| Crystal | Functional | Remark | n (λ = 633 nm) |
|---|---|---|---|
| Hf-La-Ta-Al-O glass (cation ratio Hf:La:Ta:Al = 45:28:16:11) | ML-r²SCAN with HSE06's shift | a learned potential made the glass; this method failed a lab check | 2.043 |
| Al-Ta-Si-O glass (cation ratio Al:Ta:Si = 50:31:19) | ML-r²SCAN with HSE06's shift | a learned potential made the glass; this method failed a lab check | 1.775 |
| amorphous In38Ge36W26 oxide | ML-r²SCAN with HSE06's shift | a learned potential made the glass; this method failed a lab check | 1.900 |
| Si₀.₄₇₁C₀.₁₁₄N₀.₄₁₄:H glass (30 at.% H, mass density 2.417 g cm⁻³) | ML-r²SCAN with HSE06's shift | a learned potential made the glass; this method failed a lab check | 2.083 |
| Si₁₆.₄Ti₁₂.₃Nb₅.₅O₅₅.₃N₁₀.₅ glass | ML-r²SCAN with HSE06's shift | a learned potential made the glass; this method failed a lab check | 1.996 |
| Si₀.₃₃B₀.₁₀₆C₀.₅₆₄:H glass (6 at.% H, mass density 2.698 g cm⁻³) | ML-r²SCAN with HSE06's shift | a learned potential made the glass; this method failed a lab check | 2.79 |
| amorphous Y52Co48 oxide | ML-r²SCAN with HSE06's shift | a learned potential made the glass; this method failed a lab check | 2.043 |
| amorphous Ge84Zr11Si5 oxide | ML-r²SCAN with HSE06's shift | a learned potential made the glass; this method failed a lab check | 1.678 |